Machine-learning estimates, not calculations

{"formula": "Ge", "sg": "Fd-3m", "case": "vacancy-mediated Br diffusion, diamond-cubic, on Ge's site, paired with a vacancy of Ge, charge +1", "xc": "ML-HSE06", "migration barrier [eV]": 1.64}
{"formula": "InP", "case": "S in interstitial configuration [+2], zinc-blende", "xc": "estimated HSE06", "migration energy [eV]": 1.35}
{"formula": "TiO2", "sg": "I41/amd", "case": "Ba_i carrying total charge +2, anatase", "xc": "ML-estimated r2SCAN", "kinetic barrier to long-range diffusion [eV]": 1}
{"formula": "TaC", "case": "Ta-site Pd with an adjacent Ta vacancy, rock-salt", "xc": "surrogate r2SCAN", "migration enthalpy [eV]": 4.07}
{"formula": "GaP", "sg": "F-43m", "case": "interstitial Co diffusion, zinc-blende, charge +2", "xc": "surrogate HSE06", "migration energy [eV]": 0.83}
{"formula": "SnO2", "sg": "P42/mnm", "case": "Fe migration by the vacancy mechanism, rutile, on Sn's site, paired with a vacancy of Sn, charge -4", "xc": "ML-r2SCAN", "hopping barrier for long-range diffusion [eV]": 2.58}
{"formula": "Au", "case": "Sb on the Au site paired with a Au vacancy, fcc", "xc": "estimated r2SCAN", "diffusion barrier [eV]": 0.68}
{"formula": "monoclinic HfO2", "case": "+3 state of interstitial Co", "xc": "surrogate HSE06", "migration barrier [eV]": 3.78}
{"formula": "ZnTe", "sg": "F-43m", "case": "gallium migration by the interstitial mechanism, zinc-blende, charge 0", "xc": "surrogate HSE06", "long-range migration barrier [eV]": 0.97}
{"formula": "zinc-blende ZnSe", "case": "Ba_Zn–V_Zn complex with charge -2", "xc": "estimated HSE06", "migration energy [eV]": 1.85}
{"formula": "β-Si3N4", "case": "interstitial C atoms [+2]", "xc": "ML-predicted r2SCAN", "migration enthalpy [eV]": 0.8}
{"formula": "SrTiO3", "sg": "I4/mcm", "case": "+5 state of interstitially diffusing As, tetragonal", "xc": "ML-HSE06", "migration energy [eV]": 2.44}